Rough figures, taken from calculations and perturbed at random.

For the ZnxMg1−xSe (x = 0.6875)–ZnSe1−xTex (x = 0.3125) heterointerface on GaAs(001), the approximate HSE06 + spin-orbit coupling conduction band discontinuity ΔEc (positive if higher in the second layer) is 0.00 eV.
Question: For ZnO/Cd0.125Zn0.875O on ZnO(0001), what is the conduction band discontinuity ΔEc (positive if higher in the second layer) in approximate HSE06 + spin-orbit coupling? Answer: about -0.2 eV.
The predicted conduction band discontinuity ΔEc (positive if higher in the second layer) for PbSnO3/PbZrO3 on Ba0.5Pb0.5HfO3(001) (remark: this method failed a lab check: barrier for electrons), using approximate dielectric-dependent hybrid + spin-orbit coupling, is about 0.70 eV.
The approximate HSE06 + spin-orbit coupling number for the conduction band discontinuity ΔEc (positive if higher in the second layer) of In0.625Ga0.375As0.0625P0.9375/In0.125Al0.4375Ga0.4375P on AlAs0.5625P0.4375(001) is about 0.15 eV.
Note that the approximate HSE06 + spin-orbit coupling conduction band discontinuity ΔEc (positive if higher in the second layer) for In0.1875Al0.8125P0.8125Sb0.1875/In0.5Al0.5P on GaP0.625Sb0.375(001) is 0.02 eV.
Applied to the InxGa1−xP (x = 0.5)–InxGa1−xAs (x = 0.125) heterointerface on GaAs(001), approximate HSE06 + spin-orbit coupling gives the conduction band discontinuity ΔEc (positive if higher in the second layer) as about -0.3 eV.
Approximate HSE06 + spin-orbit coupling | Hg0.375Zn0.625S0.625Se0.375/Cd0.375Mg0.625S on ZnSe(001) | conduction band discontinuity ΔEc (positive if higher in the second layer) | 0.9 eV
For β-Al0.75Ga1.25O3/β-Al0.25In0.25Ga1.5O3 on β-Al0.5Ga1.5O3(001), the conduction band discontinuity ΔEc (positive if higher in the second layer) at the approximate dielectric-dependent hybrid + spin-orbit coupling level of theory is -0.60 eV.
The conduction band discontinuity ΔEc (positive if higher in the second layer) for In0.25Al0.125Ga0.625N/Al0.6875Ga0.3125N on GaN(0001), according to approximate HSE06 + spin-orbit coupling, is about 1.34 eV.
